Machine-learning estimates, not calculations

1. 3C-SiC, Ba_C with a neighbouring V_C [-2]: surrogate HSE06 migration enthalpy 4.94 eV